# Learned estimates of DFT results for materials that may not exist (not simulated directly)

crystal & symmetry & case & functional & remark & result \\
\hline
monoclinic yttrium pyrogermanate (Y$_2$Ge$_2$O$_7$) & C2/m & native Ge interstitial (Ge$_\text{i}$) & ML-r²SCAN with HSE06 band edges & further charges may be stable & (1+/0) charge transition level above the VBM 3.91 eV \\
monoclinic Zn$_2$OSe (102) & P2$_1$ & - & ML-r2SCAN & - & ionization potential (IP) 5.99 eV \\